Estimates for ideal, clean interfaces

surrogate r2SCAN+rVV10 run on Ba3In2O6(001) covered by Nb(100) (remark: this method failed a lab check: work of separation) finished: work of separation W_sep = 2 J m⁻²
surrogate r2SCAN+rVV10 run on P63/mmc Ti2GaC(0001) on Pnma SrRuO3(100) finished: work of separation W_sep = 4 J m⁻²
surrogate r2SCAN+rVV10 run on Ni(111) covered by Pt2Ge3(100) finished: work of separation W_sep = 3.37 J m⁻²
surrogate r2SCAN+rVV10 run on Cs2PbCl6(100) covered by PtCoO2(0001) (remark: this method failed a lab check: work of separation) finished: work of separation W_sep = 0.74 J m⁻²
surrogate r2SCAN+rVV10 run on tetragonal YSi2(001) covered by YGe(111) finished: work of separation W_sep = 1.9 J m⁻²
surrogate r2SCAN+rVV10 run on Fm-3m Ni(111) on Cc Cu2SiSe3(010) (remark: this method failed a lab check: work of separation) finished: work of separation W_sep = 2.21 J m⁻²
surrogate r2SCAN+rVV10 run on Pd(001)/Al-terminated V2AlC(0001) (remark: this method has passed no lab check, and failed one on pairs that react) finished: work of separation W_sep = 4.9 J m⁻²
surrogate r2SCAN+rVV10 run on P4/mbm V3B2(100) on P42/mnm IrO2(110) finished: work of separation W_sep = 4.45 J m⁻²
surrogate r2SCAN+rVV10 run on P42/mnm MoO2(100) on P63/mmc BaAgSb(0001) (remark: this method failed a lab check: work of separation) finished: work of separation W_sep = 0.9 J m⁻²
surrogate r2SCAN+rVV10 run on OsP2(101) covered by Ni3P(110) (remark: this method failed a lab check: work of separation) finished: work of separation W_sep = 2.56 J m⁻²
surrogate r2SCAN+rVV10 run on P4/mmm TaRu(110) on P63/mmc Ti3AlC2(0001) finished: work of separation W_sep = 5 J m⁻²
surrogate r2SCAN+rVV10 run on Pb(100) covered by PrPt2(100) finished: work of separation W_sep = 1.93 J m⁻²
surrogate r2SCAN+rVV10 run on Cr3C2(101) covered by Ta3AlC2(0001) finished: work of separation W_sep = 5.13 J m⁻²
surrogate r2SCAN+rVV10 run on YB2(11-20) covered by ZrSi2(021) finished: work of separation W_sep = 2.66 J m⁻²
surrogate r2SCAN+rVV10 run on CeO2(111) covered by hexagonal MoS2(0001) finished: work of separation W_sep = 0.42 J m⁻²
surrogate r2SCAN+rVV10 run on RuP2(010) covered by NbSe2(0001) (remark: this method failed a lab check: work of separation) finished: work of separation W_sep = 0.66 J m⁻²
surrogate r2SCAN+rVV10 run on LaTaO4(001) covered by Ti2O3(01-12) (remark: this method failed a lab check: work of separation) finished: work of separation W_sep = 1.37 J m⁻²
surrogate r2SCAN+rVV10 run on Si(110) covered by cubic Pr2O3(110) finished: work of separation W_sep = 2.03 J m⁻²
surrogate r2SCAN+rVV10 run on Pmmn Cu3Sn(100) on R-3c Ga2O3(01-12) (remark: this method failed a lab check: work of separation) finished: work of separation W_sep = 1.21 J m⁻²
surrogate r2SCAN+rVV10 run on Sr(001)/Hf-terminated HfB2(0001) (remark: this method has passed no lab check, and failed one on pairs that react) finished: work of separation W_sep = 1.67 J m⁻²
surrogate r2SCAN+rVV10 run on Pt3Sn(111)/Re-terminated ReB2(0001) (remark: this method has passed no lab check, and failed one on pairs that react) finished: work of separation W_sep = 4.41 J m⁻²
surrogate r2SCAN+rVV10 run on NdOCl(001) covered by LaN(100) finished: work of separation W_sep = 0.44 J m⁻²
surrogate r2SCAN+rVV10 run on LaVO4(001) covered by Mo(100) (remark: this method failed a lab check: work of separation) finished: work of separation W_sep = 2.07 J m⁻²
surrogate r2SCAN+rVV10 run on SrCl2(110) covered by MnF2(110) finished: work of separation W_sep = 0.58 J m⁻²